Estimates, from a fitted model

For each compound: ML-estimated refractive index; ML-estimated volume modulus [GPa]; ML-estimated atomic volume [Å³ per atom]
Hg3Te2F2 2.9 37.8 23.3
Sr5As9 3.6 41.4 26.8
Ag3Al2F12Li3 1.5 67 11.65
Al2SiO4.09Cl1.62H0.38 1.6 68 13.91
Sr2Mn(SeO3)3 1.8 47.7 15.57
HgO2I2 2.6 27.2 24.3
Sr2Li2ReSi2N7 2.3 108 12.56
NH4CuF3 (ammonium copper trifluoride) 1.5 29.0 8.69
EuBr2 1.8 28.8 31.8
Pb2SeO5 2.0 42.0 16.29
RbBiAs4S12 2.7 18.8 25.2
Tl2ZnTe2O14H12 [P21/c, No. 14] 1.7 31.7 10.91
LiTiAlH2O5 [Imma, No. 74] 1.8 82 9.20
Ba3Al2Ir3O12 1.8 128 13.42
Cu2H6N3Cl [P42/m] 1.8 26.0 10.13
Al0.75Ga0.25SeBr7 2.1 8.6 34.1